* LiTl3W2O8(10-10) surface (space group P6_3mc, hexagonal): ML-r2SCAN valence band maximum below the vacuum level 6.19 eV
* amorphous Si43Hf34La23 oxynitride with 54% N: ML-r2SCAN (remark: a learned potential made the glass) static dielectric constant 17.5
* Al2Ga4N2O13(20-1) surface (space group P2_1/c, monoclinic): ML-r2SCAN valence band maximum below the vacuum level 7.25 eV
* ScPd3 on InGaP2(110): ML-r2SCAN interfacial energy per unit area (γ_int) 0.18 J/m²